## NiNb2P3 in C2/m, No. 12
ML-r2SCAN+rVV10 results
predicted electronic band gap: 0.0 eV